{"compound": "1L-HfSe2 in contact with Sn(100)", "method": "ML-r²SCAN+rVV10", "work per unit area to rigidly separate the interface [J m-2]": 0.40}
{"compound": "1L-PdSe2 in contact with Ir(111)", "method": "ML-r²SCAN+rVV10", "work per unit area to rigidly separate the interface [J m-2]": 2.70}
{"compound": "monolayer SnSe on NbS2", "method": "ML-r²SCAN+rVV10", "work per unit area to rigidly separate the interface [J m-2]": 0.49}
{"compound": "monolayer GaS on Al(111)", "method": "ML-r²SCAN+rVV10", "work per unit area to rigidly separate the interface [J m-2]": 0.30}
{"compound": "1L-MoSe2 in contact with RuO2(110)", "method": "ML-r²SCAN+rVV10", "work per unit area to rigidly separate the interface [J m-2]": 0.42}
{"compound": "monolayer BiOCl on Fe(110)", "method": "ML-r²SCAN+rVV10", "work per unit area to rigidly separate the interface [J m-2]": 0.65}
{"compound": "1L-PdSe2 in contact with Cu3Au(111)", "method": "ML-r²SCAN+rVV10", "work per unit area to rigidly separate the interface [J m-2]": 1.46}
{"compound": "1L-phosphorene in contact with graphite", "method": "ML-r²SCAN+rVV10", "work per unit area to rigidly separate the interface [J m-2]": 0.34}
{"compound": "1L-MoSSe (Se side down) in contact with Sc(0001)", "method": "ML-r²SCAN+rVV10", "work per unit area to rigidly separate the interface [J m-2]": 1.97}
{"compound": "monolayer WS2 on Ag(110)", "method": "ML-r²SCAN+rVV10", "work per unit area to rigidly separate the interface [J m-2]": 0.70}
{"compound": "1L-MoSSe (Se side down) in contact with Cd(10-10)", "method": "ML-r²SCAN+rVV10", "work per unit area to rigidly separate the interface [J m-2]": 0.43}
{"compound": "1L-Sb2Te3 in contact with AuAl2(111)", "method": "ML-r²SCAN+rVV10", "work per unit area to rigidly separate the interface [J m-2]": 0.79}
{"compound": "monolayer BiOBr on HfTe2", "method": "ML-r²SCAN+rVV10", "work per unit area to rigidly separate the interface [J m-2]": 0.20}
{"compound": "1L-ZrS2 in contact with ZrSiTe", "method": "ML-r²SCAN+rVV10", "work per unit area to rigidly separate the interface [J m-2]": 0.26}
{"compound": "1L-BiOBr in contact with Ir(110)", "method": "ML-r²SCAN+rVV10", "work per unit area to rigidly separate the interface [J m-2]": 0.76}
{"compound": "monolayer PdSe2 on CoSi2(111)", "method": "ML-r²SCAN+rVV10", "work per unit area to rigidly separate the interface [J m-2]": 2.07}
{"compound": "1L-TiS3 in contact with ZrN(100)", "method": "ML-r²SCAN+rVV10", "work per unit area to rigidly separate the interface [J m-2]": 2.78}
{"compound": "1L-h-BN in contact with NiSi2(111)", "method": "ML-r²SCAN+rVV10", "work per unit area to rigidly separate the interface [J m-2]": 0.28}
{"compound": "monolayer BiOI on Zn(10-10)", "method": "ML-r²SCAN+rVV10", "work per unit area to rigidly separate the interface [J m-2]": 0.30}
{"compound": "1L-PtTe2 in contact with Pt(100)", "method": "ML-r²SCAN+rVV10", "work per unit area to rigidly separate the interface [J m-2]": 2.09}
{"compound": "1L-α-In2Se3 (octahedral In down) in contact with Pb(111)", "method": "ML-r²SCAN+rVV10", "work per unit area to rigidly separate the interface [J m-2]": 0.52}
{"compound": "1L-WSSe (S side down) in contact with NbN(100)", "method": "ML-r²SCAN+rVV10", "work per unit area to rigidly separate the interface [J m-2]": 1.13}
{"compound": "1L-PdSe2 in contact with Cu(110)", "method": "ML-r²SCAN+rVV10", "work per unit area to rigidly separate the interface [J m-2]": 1.90}
{"compound": "monolayer ZrSe2 on VN(100)", "method": "ML-r²SCAN+rVV10", "work per unit area to rigidly separate the interface [J m-2]": 0.73}